# Output of a DFT surrogate for possibly hypothetical materials

We ran ML-r2SCAN on the Mo–Mg exchange defect in MoPtMgO6 [P2/c, No. 13] (charge: 0) and found that its swap energy ΔE_swap for two nearby atoms is 2.9 eV. When Cr and Hf on each other's sites in CrHfBr6 [I4/mmm] (charge: 0) is calculated with ML-r2SCAN+U, the swap energy ΔE_swap for two nearby atoms is 1.6 eV.